Machine-learning estimates, not calculations

formula	theory	remark	result
P-6m2 WC(10-10) on P-62m TaN(10-10)	surrogate r2SCAN+rVV10	-	work of separation per unit area 4.51 J/m^2
SiO$_2$(100) [I$\bar{4}$2d] covered by LaMg(111) [Pm$\bar{3}$m]	surrogate r2SCAN+rVV10	this method failed a lab check: work of separation	work of separation per unit area 2.8 J/m^2
ZnCr$_2$O$_4$(110) [Fd$\bar{3}$m] covered by Au(110) [Fm$\bar{3}$m]	surrogate r2SCAN+rVV10	this method failed a lab check: work of separation	work of separation per unit area 1.21 J/m^2
Si$_3$N$_4$(10$\bar{1}$0) [P31c] covered by Ta(110) [Im$\bar{3}$m]	surrogate r2SCAN+rVV10	this method failed a lab check: work of separation	work of separation per unit area 3.99 J/m^2
HfSe$_2$(0001) [P$\bar{3}$m1] covered by MgAl$_2$Se$_4$(0001) [R$\bar{3}$m]	surrogate r2SCAN+rVV10	-	work of separation per unit area 0.27 J/m^2
PrAlO$_3$(01$\bar{1}$2) [R$\bar{3}$c] covered by ScRh$_3$(100) [Pm$\bar{3}$m]	surrogate r2SCAN+rVV10	this method failed a lab check: work of separation	work of separation per unit area 1.96 J/m^2
K$_3$Bi(0001) [P6$_3$/mmc] covered by Nb$_3$Sn(110) [Pm$\bar{3}$n]	surrogate r2SCAN+rVV10	this method failed a lab check: work of separation	work of separation per unit area 0.94 J/m^2
Pt$_3$Sn(111) on Nb$_2$C(0001) (anti-CdI2 structure)	surrogate r2SCAN+rVV10	this method has passed no lab check, and failed one on pairs that react	interface separation energy 4.78 J/m^2
CsPbBr$_3$(010) [Pnma] covered by PdCu$_3$(100) [Pm$\bar{3}$m]	surrogate r2SCAN+rVV10	this method failed a lab check: work of separation	work of separation per unit area 0.92 J/m^2
I4/mmm TaNi2(001) on Cmcm Pd3Te2(010)	surrogate r2SCAN+rVV10	-	work of separation per unit area 3.17 J/m^2
AlPO$_4$(10$\bar{1}$0) [P3$_1$21] covered by Pd$_2$B(101) [Pnnm]	surrogate r2SCAN+rVV10	this method failed a lab check: work of separation	work of separation per unit area 0.83 J/m^2
Pd(001) on TiAl-terminated Ti$_3$AlN(001) (antiperovskite structure)	surrogate r2SCAN+rVV10	this method has passed no lab check, and failed one on pairs that react	interface separation energy 4.58 J/m^2